Compound  Symmetry  Functional  Formation enthalpy [eV/atom]
Sc2Zn8Mg29Se40  Pmm2, no. 25  ML-r2SCAN  -1.4
Mg2Ge2As3P  C2, no. 5  ML-r2SCANh  -0.4
ordered Hg0.5Cd0.5  R-3m, no. 166  ML-r2SCAN  0.0
Pd4Ir3Mg12S11  P-6m2, no. 187  ML-r2SCAN+rVV10  -1.1
LaFe3O6  Pc  ML-r2SCAN+U+rVV10  -2.2
Y7CdGa16  Amm2  ML-r2SCAN  -0.6
Cd3Ta8Ca21O40  Fdd2, no. 43  ML-r2SCAN  -3.0
Ti2PdS4  R-3m, no. 166  ML-r2SCAN+rVV10  -1.3
AlNaRb2F6  Fm-3m, no. 225  ML-r2SCAN+rVV10  -3.5
ZrSi5Zn2  P4/mmm, no. 123  ML-r2SCAN  -0.1
Li2Ce2PuS6  C2/m  ML-r2SCAN+rVV10  -2.0
ReSrBa2O6  R-3, no. 148  ML-r2SCAN  -2.7